Estimated by a model fitted to DFT

Task: estimate the ML-HSE result for the Ni–Co complex (Ni<sub>Si</sub>–Co<sub>i</sub>) in 4H-CSi (space group #186) (remark: shallow levels aren't counted).
Answer: E(0/1-) - E<sub>VBM</sub> 1.89 eV

Q: What does ML-predicted HSE give for the Al–Sr complex (Al<sub>Hf</sub>–Sr<sub>Hf</sub>) in ferroelectric orthorhombic HfO<sub>2</sub> (remark: shallow levels aren't counted)?
A: The E<sub>CBM</sub> - E(1-/3-) is 4.21 eV.